Surrogate-model predictions

Fd-3m SrPd2(100)/Pm-3m FeCo(110)
functional: ML-r2SCAN+rVV10
W_sep: 2.58 J/m^2